ML phosphorene/VSe₂ interface by ML-r2SCAN+rVV10 with HSE06 band edges (remark: this method failed a lab check) -> Schottky barrier Φn 1.17 eV